Machine-learning estimates, not calculations

Ti (0001)/B-terminated ZrB2 (0001) stack
functional: ML-estimated r2SCAN+rVV10
remark: this method has passed no lab check, and failed one on pairs that react
W_sep: 7.1 J/m2

rhombohedral RbErS2 (0001) covered by trigonal NiTe2 (0001)
functional: ML-estimated r2SCAN+rVV10
remark: this method failed a lab check: work of separation
W_sep: 0.3 J/m2

Fm-3m NaCl(110) on P42/nmc HfO2(001)
functional: ML-estimated r2SCAN+rVV10
W_sep: 0.4 J/m2

Pm-3m ScPt(110) on Im-3m Na(100)
functional: ML-estimated r2SCAN+rVV10
W_sep: 1 J/m2

tetragonal V8N (100) covered by cubic LaNi2 (110)
functional: ML-estimated r2SCAN+rVV10
W_sep: 3.7 J/m2

R-3m PtCoO2(0001) on Pnma GeSe(100)
functional: ML-estimated r2SCAN+rVV10
remark: this method failed a lab check: work of separation
W_sep: 3.1 J/m2

tetragonal MnPt (110) covered by orthorhombic NiSi (001)
functional: ML-estimated r2SCAN+rVV10
W_sep: 3.4 J/m2

Ag (111)/WO3 (001) stack
functional: ML-estimated r2SCAN+rVV10
remark: this method failed a lab check: a work of adhesion's change between two substrates
W_sep: 0.7 J/m2